# Surrogate-model predictions for materials that may not exist (not simulated directly)

Crystal & Symmetry & Theory & Shear elastic modulus [GPa] \\
\hline
TiNi9Ge2 & P4/mmm, #123 & ML-r2SCAN meta-GGA & 101 \\